Machine-learning estimates, not calculations

Calculations on Ga on Zr's site next to P on Zr's site in monoclinic ZrO2 (P21/c) with surrogate hybrid DFT (HSE06) (remark: shallow levels aren't counted) yield an E_c − ε(0/2-) of 0.88 eV.